Machine-learned estimates follow: all values approximate what the named method would give, and none is a calculation or measurement. Some random noise has been added.

The best-site segregation energy that ML-estimated r2SCAN assigns to a single C atom replacing Si at the boundary between Si3Ge(001) and a film of amorphous Al2O3 (remark: an idealized interface; a learned potential made the glass) is -1.49 eV.
Note that the ML-estimated r2SCAN bulk-to-interface segregation energy for Al at a site normally held by Si at the interface that Si(001) forms with amorphous Tb2O3 (remark: an idealized interface; a learned potential made the glass) is -1.3 eV.
Method: ML-estimated r2SCAN; property: dopant segregation energy (best interface site relative to the semiconductor interior, negative if the interface is preferred); structure: the F_i defect at an interface site in the Au3Cu (relaxed from COD 1510492)/Si(001) stack (remark: an idealized interface); value: -0.6 eV.
Note on one Ag atom in an interstitial position where Cd meets Ge(001) (remark: an idealized interface): segregation energy (energy change on moving the dopant from inside the semiconductor to its most stable interface site) with ML-estimated r2SCAN is about -2.1 eV.
ML-estimated r2SCAN energy of segregation (dopant at the optimal interface site minus dopant in the semiconductor) for one F atom in an interstitial position sitting between the Ta film and the Si(001) surface (remark: an idealized interface): -1.3 eV.
Note that the ML-estimated r2SCAN interfacial segregation energy (energy at the preferred interface site, taking the semiconductor interior as zero) for Zr at an interstitial site at an interface site in the Ta2Si/SiGe(001) stack (remark: an idealized interface) is about -3.66 eV.
With exchange and correlation described by ML-estimated r2SCAN, the interfacial dopant segregation energy for S on a host lattice site placed at the W-on-SiGe(001) interface (remark: an idealized interface) is -2.3 eV.
